Estimates, from a fitted model

Columns: ML-estimated refractive index; ML-estimated θ_D [K]; ML-estimated incompressibility [GPa]
Ca3MgGe2O8, 1.74 510 100
Cs2Cu2Cr3O12, 1.93 230 26
CaLiSbO4, 1.79 480 90
Cs3Tb2Er3Br18, 1.78 120 14
Cs3Nd2Al2AsO10, 1.80 330 72
CsLaO2, 1.94 270 67
Te0.8Zn0.2, 4.32 180 30
Cr0.6V0.4H0.5O2, 2.26 570 130